# Properties predicted by machine learning for possibly hypothetical materials

Compound; Space group; Functional; High-frequency polarizability α_∞ [Å³ per formula unit]
cupric chloride; C2/m, No. 12; ML-HSE06; 7
Sr2BeN2; P-1, No. 2; ML-HSE06; 11